Predictions of a model fitted to DFT for real and hypothetical materials (not simulated directly).

Compound & Space group & Functional & Remark & Result \\
\hline
GaN/Mg0.25Cd0.0625Zn0.6875O on ZnO(10−10) & - & ML-HSE06 + spin-orbit coupling & this method failed a lab check & conduction band offset of the second layer with respect to the first layer -0.15 eV \\
(110) Y4Hf4N9 surface & Immm & ML-RPBE & - & RPBE-calculated oxygen adsorption energy ΔE_O* -0.49 eV \\
manganese monogermanide (MnGe) & P4/mmm & ML-DFT-r2SCAN & - & E_form 0.00 eV/atom \\
Rb2PdCl4 & P4/mmm & ML-r2SCAN and r2SCAN+rVV10 & - & high-frequency dielectric constant 2.66 \\